Rough figures, taken from calculations and perturbed at random

approximate HSE06 run on HfO2 (Pca21), Al at a site normally held by Hf and the Y-on-Hf substitution on neighbouring sites finished: energy of the 0/-2 transition above the valence band top = 1.49 eV